Predictions of a model fitted to DFT for known or invented materials

We ran ML-r²SCAN on the (110) surface of LaIrSi (P213) and found that its electron work function is 2.7 eV. We ran ML-HSE on Cu4 Se3 Si2 Te1 Zr5 (Amm2) and found that its predicted band gap Eg is 0.0 eV. We ran ML-r2SCAN+rVV10 on amorphous Ir75Zn14Al11 oxide (remark: a learned potential made the glass) and found that its Young's modulus of elasticity is 92 GPa. When H3 K1 Ni1 (Pm-3m) is calculated with ML-r²SCAN, the CBM effective mass is 0.6 m0. We ran ML-r2SCAN+rVV10 on Zr2SnSe5 (P2/c) and found that its G is 18 GPa. When hexagonal YGa2(0001)/SiO2(101) (P41212) is calculated with ML-r2SCAN+rVV10 with HSE06 band edges (remark: this method failed a lab check), the φBn is 2.2 eV. We ran ML-r2SCAN+rVV10 on a (110)-oriented Ba1 Cu5 Ga1 P2 surface (P4/mmm) and found that its electron work function is 3.7 eV. When Ge4 Mg2 Ni3 O25 Sn6 (C2) is calculated with ML-r2SCAN+U and PBEsol+U, the total (electronic + ionic) dielectric constant is 11.